Within ML-r²SCAN+rVV10, LaCs₂As₂O₄S₂ (I4/mmm) is found to have a states at Fermi level with spin-orbit coupling of 0.169 per eV per atom.